Formula & Symmetry & Case & Method & Energy to exchange two nearby atoms [eV] \\
\hline
Ti3Rh & Cmcm & Rh_Ti–Ti_Rh double antisite, charge: 0 & ML-r2SCAN & 1.1 \\
FePd3 & Pm-3m & Fe_Pd–Pd_Fe double antisite, charge: 0 & ML-r2SCAN & 0.4 \\